Estimated by a model fitted to DFT

According to ML-r2SCAN+rVV10, a film of Pm-3m YAg(100) on Fm-3m GeTe(100) (remark: this method failed a lab check: work of separation) has a work of separation of 2.68 J/m².
According to ML-r2SCAN+rVV10, a film of P-3m1 HfSe2(0001) on Pnma Cd2GeAs4(100) has a work of separation of 0.36 J/m².